Neural-network predictions for real and hypothetical materials (not first-principles results):

| formula | method | remark | n-type Schottky barrier height [eV] |
|---|---|---|---|
| Pt(111) [Fm-3m]/V<sub>2</sub>MoO<sub>8</sub>(010) [Cmm2] stack | ML-r²SCAN+rVV10 with HSE06 band edges | this method failed a lab check | 0.0 |
| NbC(100) [Fm-3m]/Cu<sub>3</sub>PSe<sub>4</sub>(110) [Pmn2<sub>1</sub>] stack | ML-r²SCAN+rVV10 with HSE06 band edges | this method failed a lab check | 0.4 |
| Fm-3m Pt(110) on Fm-3m Li3Sb(111) | ML-r²SCAN+rVV10 with HSE06 band edges | this method failed a lab check | 0.8 |
| MoC(10-10) [P-6m2]/BaAgP(10-12) [P6<sub>3</sub>/mmc] stack, fit 3 | ML-r²SCAN+rVV10 with HSE06 band edges | this method failed a lab check | 0.4 |
| CoSi<sub>2</sub>(111) [Fm-3m]/CuGaO<sub>2</sub>(01-12) [R-3m] stack | ML-r²SCAN+rVV10 with HSE06 band edges | this method failed a lab check | 0.9 |
| Pd<sub>3</sub>Te<sub>2</sub>(010) [Cmcm]/SiGe(110) [F-43m] stack | ML-r²SCAN+rVV10 with HSE06 band edges | this method failed a lab check | 0.8 |
| Ta<sub>4</sub>AlC<sub>3</sub>(0001) [P6<sub>3</sub>/mmc]/Ca<sub>2</sub>Ga<sub>2</sub>O<sub>5</sub>(110) [Ima2] stack | ML-r²SCAN+rVV10 with HSE06 band edges | this method failed a lab check | 0.9 |
| Zr<sub>2</sub>Se(010) [Pnnm]/CaZrO<sub>3</sub>(100) [Pnma] stack | ML-r²SCAN+rVV10 with HSE06 band edges | this method failed a lab check | 0.9 |
| PtSe<sub>2</sub>(0001) [P-3m1]/CuScS<sub>2</sub>(11-20) [P3m1] stack | ML-r²SCAN+rVV10 with HSE06 band edges | this method failed a lab check | 1.3 |
| Cu<sub>15</sub>Si<sub>4</sub>(100) [I-43d]/Li<sub>2</sub>O(111) [Fm-3m] stack | ML-r²SCAN+rVV10 with HSE06 band edges | this method failed a lab check | 3.9 |
| ScPd<sub>3</sub>(111) [Pm-3m]/GeO<sub>2</sub>(10-11) [P3<sub>1</sub>21] stack | ML-r²SCAN+rVV10 with HSE06 band edges | this method failed a lab check | 0.8 |
| WC(10-10) [P-6m2]/PbTiO<sub>3</sub>(100) [P4mm] stack | ML-r²SCAN+rVV10 with HSE06 band edges | this method failed a lab check | 1.5 |
| ZrAl<sub>3</sub>(101) [I4/mmm]/AlGaN<sub>2</sub>(100) [Pmc2<sub>1</sub>] [wurtzite (11-20)] stack, fit 3 | ML-r²SCAN+rVV10 with HSE06 band edges | this method failed a lab check | 1.7 |
| Fe(111) [Im-3m]/Cu<sub>2</sub>HgSiTe<sub>4</sub>(001) [I-42m] stack | ML-r²SCAN+rVV10 with HSE06 band edges | this method failed a lab check | 0.4 |
| Cr<sub>2</sub>AlC(0001) [P6<sub>3</sub>/mmc]/HfZrO<sub>4</sub>(110) [P-1] [baddeleyite (110)] stack, fit 4 | ML-r²SCAN+rVV10 with HSE06 band edges | this method failed a lab check | 1.3 |
| CuAl(10-1) [C2/m]/NaTlO<sub>2</sub>(10-14) [R-3m] stack | ML-r²SCAN+rVV10 with HSE06 band edges | this method failed a lab check | -0.6 |
| La<sub>2</sub>BiO<sub>2</sub>(101) [I4/mmm]/MoTe<sub>2</sub>(0001) [P6<sub>3</sub>/mmc] stack | ML-r²SCAN+rVV10 with HSE06 band edges | this method failed a lab check | 0.3 |
| Ca(111) [Fm-3m]/AlInP<sub>2</sub>(100) [P-4m2] [zincblende (110)] stack | ML-r²SCAN+rVV10 with HSE06 band edges | this method failed a lab check | 0.8 |
| Im-3m Mo(110) on C2/m Zn2V2O7(110) | ML-r²SCAN+rVV10 with HSE06 band edges | this method failed a lab check | 0.3 |
| NiSi(111) [Pnma]/Ag<sub>2</sub>O(100) [Pn-3m] stack | ML-r²SCAN+rVV10 with HSE06 band edges | this method failed a lab check | 0.1 |
| Pm-3n V3Si(100) on F-43m CdTe(100) | ML-r²SCAN+rVV10 with HSE06 band edges | this method failed a lab check | 0.4 |
| Pt<sub>5</sub>Se<sub>4</sub>(001) [P2<sub>1</sub>/c]/BiTaO<sub>4</sub>(010) [Pnna] stack | ML-r²SCAN+rVV10 with HSE06 band edges | this method failed a lab check | 2.7 |
| CrB<sub>4</sub>(101) [Pnnm]/MgF<sub>2</sub>(100) [P4<sub>2</sub>/mnm] stack, fit 2 | ML-r²SCAN+rVV10 with HSE06 band edges | this method failed a lab check | 3.2 |
| AuSn<sub>4</sub>(110) [Ccce]/BaMgF<sub>4</sub>(010) [Cmc2<sub>1</sub>] stack | ML-r²SCAN+rVV10 with HSE06 band edges | this method failed a lab check | 3.3 |
| Al(111) [Fm-3m]/K<sub>3</sub>Bi(0001) [P6<sub>3</sub>/mmc] stack | ML-r²SCAN+rVV10 with HSE06 band edges | this method failed a lab check | -0.1 |
| Ag(111) [Fm-3m]/ScOF(0001) [R-3m] stack, fit 2 | ML-r²SCAN+rVV10 with HSE06 band edges | this method failed a lab check | 2.3 |
| Fm-3m Au(100) on P63mc GaN(10-10) | ML-r²SCAN+rVV10 with HSE06 band edges | this method failed a lab check | 1.5 |
| Cu(100) [Fm-3m]/Mg<sub>3</sub>Nb<sub>6</sub>O<sub>11</sub>(11-20) [P-3m1] stack | ML-r²SCAN+rVV10 with HSE06 band edges | this method failed a lab check | 0.6 |
| WC(10-10) [P-6m2]/Cu<sub>3</sub>VS<sub>4</sub>(100) [P-43m] stack | ML-r²SCAN+rVV10 with HSE06 band edges | this method failed a lab check | 1.3 |
| ScAl<sub>3</sub>(110) [Pm-3m]/BaSiO<sub>3</sub>(001) [P2<sub>1</sub>2<sub>1</sub>2<sub>1</sub>] stack | ML-r²SCAN+rVV10 with HSE06 band edges | this method failed a lab check | 1.0 |
| FePt(100) [P4/mmm]/SiGe(110) [F-43m] stack | ML-r²SCAN+rVV10 with HSE06 band edges | this method failed a lab check | 0.8 |
| NbAs(001) [I4<sub>1</sub>md]/WSe<sub>2</sub>(0001) [P6<sub>3</sub>/mmc] stack | ML-r²SCAN+rVV10 with HSE06 band edges | this method failed a lab check | 0.5 |